Estimated by a model fitted to DFT

Calculations on Y$_{3}$TaO$_{7}$(010) covered by ZrTe(10-10) with ML-r2SCAN+rVV10 (remark: this method failed a lab check: work of separation) yield a work of separation of 0.91 J/m².

With ML-r2SCAN+rVV10, we obtain for SrV$_{2}$O$_{6}$(100) covered by YCu$_{5}$(10-10) (remark: this method failed a lab check: work of separation) a work of separation of 1.56 J/m².